Machine-learning estimates, not calculations

ML-hybrid DFT (HSE06) run on HfSiO4 [I41/amd], Sc–K complex (Sc_Hf–K_i) (remark: shallow levels aren't counted) finished: transition level above valence band (0/-2) = 6.6 eV
estimated hybrid DFT (HSE06) run on zinc-blende SiGe, O–Co complex (O_Si–Co_i), compositionally ordered alloy (remark: shallow levels aren't counted) finished: transition level above valence band (+1/0) = 0.54 eV
ML-predicted hybrid DFT (HSE06) run on β-Ga2O3 [C2/m], Be–Sc complex (Be_Ga–Sc_Ga) (remark: shallow levels aren't counted) finished: transition level above valence band (0/-1) = 1.17 eV
surrogate hybrid DFT (HSE06) run on 4H-SiC, Se–K complex (Se_C–K_i) (remark: shallow levels aren't counted) finished: transition level above valence band (+3/+2) = 1.91 eV
ML-predicted hybrid DFT (HSE06) run on wurtzite GaN, N–Sc complex (N_Ga–Sc_Ga) (remark: shallow levels aren't counted) finished: transition level above valence band (+1/0) = 1.7 eV
estimated hybrid DFT (HSE06) run on α-quartz SiO2, Be–C complex (Be_Si–C_Si) (remark: shallow levels aren't counted) finished: transition level above valence band (+1/0) = 0.98 eV
estimated hybrid DFT (HSE06) run on α-Al2O3 [R-3c], Fe–Cu complex (Fe_Al–Cu_i) (remark: shallow levels aren't counted) finished: transition level above valence band (-2/-3) = 8.08 eV
estimated hybrid DFT (HSE06) run on baddeleyite-type HfO2, Ca–Re complex (Ca_Hf–Re_Hf) (remark: shallow levels aren't counted) finished: transition level above valence band (+3/+1) = 0.5 eV